# Neural-network predictions for real and hypothetical materials (not simulated directly)

When trigonal CsUVS6 (P312) is calculated with ML-r2SCAN+rVV10 shifted to the HSE06 gap, the ideal solar cell efficiency η (thickness L = 0.5 μm, direct absorption) is 26.9 %.
We ran ML-r2SCAN shifted to the HSE06 gap on orthorhombic TmH2PO3 (Pna21) and found that its ideal solar cell efficiency η (thickness L = 0.5 μm, direct absorption) is 0.1 %.
We ran ML-r2SCAN shifted to the HSE06 gap on Sr3Al2(SnO3)6 (R-3c) and found that its ideal solar cell efficiency η (thickness L = 0.5 μm, direct absorption) is 0.0 %.
We ran ML-r2SCAN shifted to the HSE06 gap on rhombohedral tellurium trioxide (R-3c) and found that its ideal solar cell efficiency η (thickness L = 0.5 μm, direct absorption) is 2.2 %.
We ran ML-r2SCAN+rVV10 shifted to the HSE06 gap on VO2F (Pnma) and found that its ideal solar cell efficiency η (thickness L = 0.5 μm, direct absorption) is 0.2 %.
When triclinic Si11H8FNO (P-1) is calculated with ML-r2SCAN+rVV10 shifted to the HSE06 gap, the ideal solar cell efficiency η (thickness L = 0.5 μm, direct absorption) is 11.1 %.
We ran ML-r2SCAN shifted to the HSE06 gap on CsKPtF6 (P3m1) and found that its ideal solar cell efficiency η (thickness L = 0.5 μm, direct absorption) is 0.1 %.
When monoclinic RbBiMo2Se8 (P21/c) is calculated with ML-r2SCAN shifted to the HSE06 gap, the ideal solar cell efficiency η (thickness L = 0.5 μm, direct absorption) is 26.0 %.
We ran ML-r2SCAN+rVV10 shifted to the HSE06 gap on rhombohedral Ba3CeFeS6 (R-3c) and found that its ideal solar cell efficiency η (thickness L = 0.5 μm, direct absorption) is 20.5 %.
We ran ML-r2SCAN+rVV10 shifted to the HSE06 gap on rhombohedral Tl3SnBr6 (R-3) and found that its ideal solar cell efficiency η (thickness L = 0.5 μm, direct absorption) is 16.9 %.
We ran ML-r2SCAN+U shifted to the HSE06 gap on SrYCrSnO6 (Pc) and found that its ideal solar cell efficiency η (thickness L = 0.5 μm, direct absorption) is 0.0 %.
When rhombohedral MgBe4MoO8 (R3m) is calculated with ML-r2SCAN+U shifted to the HSE06 gap, the ideal solar cell efficiency η (thickness L = 0.5 μm, direct absorption) is 0.2 %.
When rhombohedral beryllium sulfide (R3m) is calculated with ML-r2SCAN shifted to the HSE06 gap, the ideal solar cell efficiency η (thickness L = 0.5 μm, direct absorption) is 0.0 %.
When N44H26 (P-1) is calculated with ML-r2SCAN+rVV10 shifted to the HSE06 gap, the ideal solar cell efficiency η (thickness L = 0.5 μm, direct absorption) is 0.2 %.
When triclinic As12H34Cl2N4O2P2Pt (P-1) is calculated with ML-r2SCAN+rVV10 shifted to the HSE06 gap, the ideal solar cell efficiency η (thickness L = 0.5 μm, direct absorption) is 2.4 %.
When orthorhombic Fr2KGaAs2 (Ibam) is calculated with ML-r2SCAN+rVV10 shifted to the HSE06 gap, the ideal solar cell efficiency η (thickness L = 0.5 μm, direct absorption) is 24.8 %.
When monoclinic K3ScRh2O6 (C2/m) is calculated with ML-r2SCAN shifted to the HSE06 gap, the ideal solar cell efficiency η (thickness L = 0.5 μm, direct absorption) is 0.8 %.
When tetragonal K2InAlO4 (I-4) is calculated with ML-r2SCAN shifted to the HSE06 gap, the ideal solar cell efficiency η (thickness L = 0.5 μm, direct absorption) is 0.0 %.
We ran ML-r2SCAN shifted to the HSE06 gap on orthorhombic Zr7Sn3O20 (Cmmm) and found that its ideal solar cell efficiency η (thickness L = 0.5 μm, direct absorption) is 0.0 %.
We ran ML-r2SCAN+rVV10 shifted to the HSE06 gap on triclinic Ag2PbPuBr8 (P-1) and found that its ideal solar cell efficiency η (thickness L = 0.5 μm, direct absorption) is 25.7 %.
We ran ML-r2SCAN shifted to the HSE06 gap on monoclinic Ca5SiO4Cl6 (C2/c) and found that its ideal solar cell efficiency η (thickness L = 0.5 μm, direct absorption) is 0.0 %.
We ran ML-r2SCAN shifted to the HSE06 gap on monoclinic SnB2O5 (P21/c) and found that its ideal solar cell efficiency η (thickness L = 0.5 μm, direct absorption) is 0.0 %.
When Sr4Bi6Te13 (P21/m) is calculated with ML-r2SCAN shifted to the HSE06 gap + SOC, the ideal solar cell efficiency η (thickness L = 0.5 μm, direct absorption) is 13.8 %.
We ran ML-r2SCAN shifted to the HSE06 gap on Rb3Tl4Cd2Mo3F23 (R-3m) and found that its ideal solar cell efficiency η (thickness L = 0.5 μm, direct absorption) is 1.0 %.